Rough figures, taken from calculations and perturbed at random

Formula, Symmetry, System, Method, Remark, Result
wurtzite GaN, -, 1NN complex of C occupying one N site with the Li interstitial, approximate HSE06, -, binding energy for all-neutral constituents 3.4 eV
α-Al2O3, -, Ge substituting for Al paired with Ti occupying one Al site at nearest-neighbour distance, approximate HSE06, -, binding energy (positive if they attract) (Ge_Al(+1) + Ti_Al(+1) → Ge_Al–Ti_Al(+2)) -0.24 eV
3C-SiC, -, +2 state of diffusing Be interstitials, approximate HSE06, -, rate-limiting migration barrier (in all three dimensions) 2.64 eV
B3 AlAs, -, complex of O substituting for As and O at an As site, approximate HSE06, the host may rearrange around O_As–O_As(0), binding energy (positive if they attract) (O_As(0) + O_As(0) → O_As–O_As(0)) 1.72 eV
zinc-blende CdTe, -, indium replacing a cadmium atom paired with a vacancy on the cadmium site, approximate HSE06, -, binding energy for E_F pinned at the conduction band's bottom 0.16 eV
Ga2O3, -, "S on O moving with a neighbouring V_O, q = 0, β-phase", approximate r2SCAN, -, migration barrier (along [0 1 0]) 3.51 eV
InGaZnO4, P2/m, "W_In-V_Ga pair, an ordered alloy", approximate HSE06, W_In–v_Ga can rearrange into a lower defect; W_In(+3) may not be converged; v_Ga(-2) can rearrange into a lower defect; v_Ga can rearrange into a lower defect, binding energy associated with W_In(+3) + v_Ga(-2) → W_In–v_Ga(+1) 2.74 eV
zinc-blende SiGe, -, "Ga on the Si site beside As at a Si site, an ordered alloy", approximate HSE06, As_Si–Ga_Si(0) can rearrange into a lower defect, charge-neutral pair binding energy 1.65 eV